Surrogate-model predictions for real and hypothetical materials.

Within ML-r2SCAN+U, CuCaFeO4 (space group P63mc, no. 186) is found to have a transverse sound velocity of 3.65 km/s.

Within ML-DFT-r2SCAN, ZrW31 (space group Fm-3m, no. 225) is found to have a transverse sound velocity of 2.87 km/s.

Within ML-DFT-r2SCAN, CuPt5La2 (space group I4/mmm, no. 139) is found to have a transverse sound velocity of 1.83 km/s.

Within ML-DFT-r2SCAN, Pt3Ru2IrTi3 (space group P-62m, no. 189) is found to have a transverse sound velocity of 2.60 km/s.

Within ML-DFT-r2SCAN, TaZr8 (space group I4/mmm) is found to have a transverse sound velocity of 1.93 km/s.

LiGa4NiIr5W (space group Cmcm) was studied in ML-DFT-r2SCAN, where its transverse sound velocity equals 2.42 km/s.

Within ML-DFT-r2SCAN, Sr3CaSn4S12 (space group Pm, no. 6) is found to have a transverse sound velocity of 2.66 km/s.

YPt4Cu4 (space group P1, no. 1) was studied in ML-DFT-r2SCAN, where its transverse sound velocity equals 1.89 km/s.

Within ML-DFT-r2SCAN, Np2Zn2Si2TeRu3 (space group P63/mmc, no. 194) is found to have a transverse sound velocity of 2.44 km/s.

La4NbMg5 (space group I4, no. 79) was studied in ML-DFT-r2SCAN, where its transverse sound velocity equals 1.99 km/s.

Sr8Bi5Se (space group I-4, no. 82) was studied in ML-r2SCAN+rVV10, where its transverse sound velocity equals 1.74 km/s.

Li2AcTi5Cu10Pt6 (space group Pm, no. 6) was studied in ML-DFT-r2SCAN, where its transverse sound velocity equals 2.17 km/s.

MnZn2Ga3Ni5 (space group C2/m, no. 12) was studied in ML-DFT-r2SCAN, where its transverse sound velocity equals 2.45 km/s.

Within ML-DFT-r2SCAN, ScHfGa2Ge2 (space group P3m1, no. 156) is found to have a transverse sound velocity of 2.75 km/s.

Within ML-DFT-r2SCAN, Tb5NiS4 (space group C2/m, no. 12) is found to have a transverse sound velocity of 2.58 km/s.

Sc5Sb4In (space group P4/mmm) was studied in ML-DFT-r2SCAN, where its transverse sound velocity equals 2.55 km/s.

CaY3Mg6 (space group I-42d, no. 122) was studied in ML-DFT-r2SCAN, where its transverse sound velocity equals 2.82 km/s.

NiPtCuGa (space group Pmmm, no. 47) was studied in ML-DFT-r2SCAN, where its transverse sound velocity equals 2.56 km/s.

HfTiPt6 (space group P4/mmm) was studied in ML-DFT-r2SCAN, where its transverse sound velocity equals 2.51 km/s.

TiCuSnAs (space group P4/nmm, no. 129) was studied in ML-DFT-r2SCAN, where its transverse sound velocity equals 2.54 km/s.

Within ML-DFT-r2SCAN, Y2HfCu6 (space group P6/mmm, no. 191) is found to have a transverse sound velocity of 1.77 km/s.

Ag2HgSiSe2S2 (space group P1, no. 1) was studied in ML-r2SCAN+rVV10, where its transverse sound velocity equals 1.52 km/s.

Within ML-DFT-r2SCAN, Mg4Bi2SnSi (space group P2/c, no. 13) is found to have a transverse sound velocity of 1.95 km/s.

Within ML-DFT-r2SCAN, Zn12Cu5Pd2Au5 (space group Cmmm, no. 65) is found to have a transverse sound velocity of 1.68 km/s.